Machine-learning estimates, not calculations

With ML-estimated HSE, we obtain for B on Hf's site next to Si on Hf's site in monoclinic HfO2 in P21/c (remark: shallow levels aren't counted) a (-/3-) defect level above the top of the valence band of 5.04 eV.

With surrogate HSE, we obtain for Mg on Si's site next to interstitial Cl in 4H-SiC in P63mc (remark: shallow levels aren't counted) a (+/0) defect level above the top of the valence band of 0.48 eV.